# Learned estimates of DFT results for real and hypothetical materials (not calculations)

Sr2RhPt4Ge3 [Immm, #71] was studied in ML-r2SCAN, where its figure of merit ρ0λ equals 19.0 ×10⁻¹⁶ Ω m².
Fe5Ag5Zn2 [C2/m, #12] was studied in ML-r2SCAN, where its figure of merit ρ0λ equals 13.2 ×10⁻¹⁶ Ω m².
YAuGa2 [Cmcm] was studied in ML-r2SCAN, where its figure of merit ρ0λ equals 18.5 ×10⁻¹⁶ Ω m².
Within ML-r²SCAN+rVV10, AgSb4Te7 [P-3m1] is found to have a figure of merit ρ0λ of 55.4 ×10⁻¹⁶ Ω m².
InHfAg2Sn2 [P3m1] was studied in ML-r2SCAN, where its figure of merit ρ0λ equals 23.8 ×10⁻¹⁶ Ω m².
Y2ScIn3 [P4/mmm] was studied in ML-r2SCAN, where its figure of merit ρ0λ equals 23.0 ×10⁻¹⁶ Ω m².
Ba2CoRhGa [Imm2, #44] was studied in ML-r2SCAN, where its figure of merit ρ0λ equals 30.8 ×10⁻¹⁶ Ω m².
BaYZn17 [R3m, #160] was studied in ML-r2SCAN, where its figure of merit ρ0λ equals 21.3 ×10⁻¹⁶ Ω m².
Within ML-r2SCAN, MnFeRh6 [P4/mmm, #123] is found to have a figure of merit ρ0λ of 8.3 ×10⁻¹⁶ Ω m².
Within ML-r2SCAN, SrNi2Cu [R-3m] is found to have a figure of merit ρ0λ of 12.7 ×10⁻¹⁶ Ω m².
Sr10Zn12Ga5P8Au15 [Pmmm, #47] was studied in ML-r2SCAN, where its figure of merit ρ0λ equals 31.0 ×10⁻¹⁶ Ω m².
Within ML-r2SCAN, Y2Ti2Nb2Al3C3 [C2, #5] is found to have a figure of merit ρ0λ of 24.3 ×10⁻¹⁶ Ω m².
Within ML-r2SCAN, ZnPdAl4Si2 [P4/mmm, #123] is found to have a figure of merit ρ0λ of 16.3 ×10⁻¹⁶ Ω m².
Within ML-r2SCAN, WGeAl4 [P6322, #182] is found to have a figure of merit ρ0λ of 30.2 ×10⁻¹⁶ Ω m².
Within ML-r2SCAN, Ba2Ca2Mn15 [R-3m, #166] is found to have a figure of merit ρ0λ of 52.0 ×10⁻¹⁶ Ω m².
Within ML-r2SCAN, ScPtIn [I213, #199] is found to have a figure of merit ρ0λ of 22.0 ×10⁻¹⁶ Ω m².
Mg2TaPd3 [Cmmm] was studied in ML-r2SCAN, where its figure of merit ρ0λ equals 12.5 ×10⁻¹⁶ Ω m².
Within ML-r2SCAN, Ta6CuMo6Rh5 [P-3m1, #164] is found to have a figure of merit ρ0λ of 20.0 ×10⁻¹⁶ Ω m².
Within ML-r2SCAN, Ni2AuGa [P4/mmm, #123] is found to have a figure of merit ρ0λ of 25.4 ×10⁻¹⁶ Ω m².
Mn5Pd4Au [P4/mmm] was studied in ML-r2SCAN, where its figure of merit ρ0λ equals 27.9 ×10⁻¹⁶ Ω m².
Within ML-r2SCAN, Mn2Cu3AgPd10 [I4/mmm, #139] is found to have a figure of merit ρ0λ of 13.7 ×10⁻¹⁶ Ω m².
Within ML-r2SCAN, Ca3In15Co2Ag2Sn12 [Fmmm, #69] is found to have a figure of merit ρ0λ of 24.0 ×10⁻¹⁶ Ω m².
Ag2ZnGa2 [Cmc21, #36] was studied in ML-r2SCAN, where its figure of merit ρ0λ equals 13.8 ×10⁻¹⁶ Ω m².
La3Sn2Pd3In [Amm2, #38] was studied in ML-r2SCAN, where its figure of merit ρ0λ equals 30.0 ×10⁻¹⁶ Ω m².